compound & space group & method & bare conduction-electron plasma energy E$_{p}$ [eV] \\
\hline
Ag$_{3}$Ca$_{2}$MgO$_{4}$ & P-4m2 & ML-DFT-r2SCAN & 3.43 \\